LaNb₃O₉ (P2₁/m), nitrogen replacing oxygen (N_O)
functional: ML-r²SCAN with HSE06 band edges
remark: further charges may be stable
(0/-1) charge transition level above the VBM: 1.62 eV

Al4C2SeS (I-4), Ti on C's site
functional: ML-r²SCAN with HSE06 band edges
remark: further charges may be stable
(0/-1) charge transition level above the VBM: 2.24 eV

N₄SrTiZn₃ (Cm), ruthenium replacing titanium (Ru_Ti)
functional: ML-DFT-HSE06
remark: further charges may be stable
(0/-1) charge transition level above the VBM: 2.08 eV

O₅Si₃ (P1), nitrogen replacing oxygen (N_O)
functional: ML-r²SCAN with HSE06 band edges
remark: further charges may be stable
(0/-1) charge transition level above the VBM: 1.87 eV

RuSbS (P21/c), Br on S's site
functional: ML-r²SCAN with HSE06 band edges
remark: further charges may be stable
(0/-1) charge transition level above the VBM: 1.18 eV

monoclinic O₄WZn, titanium replacing tungsten (Ti_W)
functional: ML-DFT-HSE06
remark: further charges may be stable
(0/-1) charge transition level above the VBM: 1.19 eV

P₂Pd (C2/c), germanium replacing phosphorus (Ge_P)
functional: ML-r²SCAN with HSE06 band edges
remark: further charges may be stable
(0/-1) charge transition level above the VBM: 0.02 eV

AgP₁₅ (P1̄), carbon replacing phosphorus (C_P)
functional: ML-DFT-HSE06
remark: further charges may be stable
(0/-1) charge transition level above the VBM: 0.54 eV

In₄P₄SeZn (R3m), iridium replacing zinc (Ir_Zn)
functional: ML-r²SCAN with HSE06 band edges
remark: further charges may be stable
(0/-1) charge transition level above the VBM: 1.02 eV

BaGaAlTe4 (P4/nbm), Mn on Te's site
functional: ML-DFT-HSE06
remark: further charges may be stable
(0/-1) charge transition level above the VBM: 1.35 eV

Ag₃Se₄V (P4̄3m), silver antisite on the vanadium site (Ag_V)
functional: ML-DFT-HSE06
remark: further charges may be stable
(0/-1) charge transition level above the VBM: 0.46 eV

HfO2 (Pca21), Nb on Hf's site
functional: ML-DFT-HSE06
remark: further charges may be stable
(0/-1) charge transition level above the VBM: 4.23 eV

AgRbSe₄ (P2₁2₁2₁), hydrogen interstitial defect (Hᵢ)
functional: ML-r²SCAN+rVV10 with HSE06 band edges
remark: further charges may be stable
(0/-1) charge transition level above the VBM: 0.96 eV

GeS₂ (I4̄2d), boron replacing germanium (B_Ge)
functional: ML-DFT-HSE06
remark: further charges may be stable
(0/-1) charge transition level above the VBM: 0.83 eV

Cu₂RbS₄V (Ama2), nitrogen replacing sulfur (N_S)
functional: ML-DFT-HSE06
remark: further charges may be stable
(0/-1) charge transition level above the VBM: 0.63 eV

Ba₃HfO₅ (P4/ncc), fluorine replacing oxygen (F_O)
functional: ML-DD-RSH-CAM
remark: further charges may be stable
(0/-1) charge transition level above the VBM: 6.01 eV

Ag2CdGeTe2Se2 (C2), Li on Cd's site
functional: ML-r²SCAN+rVV10 with HSE06 band edges
remark: further charges may be stable
(0/-1) charge transition level above the VBM: 0.04 eV

MgTe₂Zn (P4̄m2), zinc antisite on the tellurium site (Zn_Te)
functional: ML-r²SCAN+rVV10 with HSE06 band edges
remark: further charges may be stable
(0/-1) charge transition level above the VBM: 1.92 eV

Mg₂P₄SiSn (I4̄), gallium replacing tin (Ga_Sn)
functional: ML-r²SCAN with HSE06 band edges
remark: further charges may be stable
(0/-1) charge transition level above the VBM: 0.22 eV

Br₂CaF₈ (I422), calcium antisite on the fluorine site (Ca_F)
functional: ML-r²SCAN+rVV10 with HSE06 band edges
remark: further charges may be stable
(0/-1) charge transition level above the VBM: 3.42 eV

KNa₄NbO₅ (P1̄), oxygen interstitial (Oᵢ)
functional: ML-r²SCAN with HSE06 band edges
remark: further charges may be stable
(0/-1) charge transition level above the VBM: 2.38 eV

O₇Sr₃Zr₂ (I4/mmm), manganese replacing zirconium (Mn_Zr)
functional: ML-DFT-HSE06
remark: further charges may be stable
(0/-1) charge transition level above the VBM: 2.37 eV

Ag₃Ge₃P₆Pd₂ (I4̄3m), sulfur replacing phosphorus (S_P)
functional: ML-r²SCAN with HSE06 band edges
remark: further charges may be stable
(0/-1) charge transition level above the VBM: 0.41 eV

Cs₂Te₃ (Cmc2₁), nitrogen replacing tellurium (N_Te)
functional: ML-r²SCAN+rVV10 with HSE06 band edges
remark: further charges may be stable
(0/-1) charge transition level above the VBM: 1.13 eV